Y3CoGa3Sn2 in P-62m by ML-r2SCAN → CIE L* 77.2
cubic LiCo4AlO8 in F-43m by ML-r2SCAN+U → atomic volume 8.97 Å³/atom
orthorhombic Y3Mn4Ge4 in Immm by ML-r2SCAN → ρ 6.16 g/cm^3
tetragonal Pr2BiTe2 in I4/mmm by ML-r2SCAN → wavelength of the reflectance dip 643 nm